* MoHfC (molybdenum hafnium carbide) in P2<sub>1</sub>/c, no. 14: ML-r2SCAN, quasi-harmonic to first order r2SCAN-calculated average linear thermal expansivity at T = 300 K 4.9 10⁻⁶/K
* Nb4WMo5 in P4/mmm, W migration by the interstitial mechanism, path: the easiest: ML-r2SCAN on a learned potential's paths migration energy ΔE<sub>m</sub> 0.58 eV